Estimates, from a fitted model

# ML-estimated band gap [eV]
Os0.3Ru0.7AsS: 1.12
Na2.85K0.15OI: 3.10
Rb2Gd2Sb2S9 [C2/m]: 2.04
Ba2CaSO6: 5.21
Ca3Co6Ag2PbO11: 1.91
YbCl2.99F0.01: 4.09
Rb2DyCu3Te4: 1.24
K5.9Rb0.1Ti2O7: 4.42
CaGa0.2B0.8ClO2: 6.09
KNb0.73Sb0.27O3: 3.60
SnZrS2.25Se0.75: 1.22
Ti2Ag3Si3O12: 2.88
K5(PO4)Se: 3.66
NaI0.6Cl0.4: 6.11
RbDy2Cu0.22Mo0.78S4: 1.33
Cr0.9Sm0.1Cl3: 2.28
Nd2TiS5: 1.22
K0.5GePb1.75S3.88Te0.12: 1.99
Nd0.4La1.6Ga0.33BiS5: 1.51
CaVGe2O6: 2.38
Tl1.94Cu0.06TeS3: 1.50
NiO0.94F0.06: 3.84
Cu0.95Mg0.05OSNBr0.04: 2.53
Na9GaS6: 3.17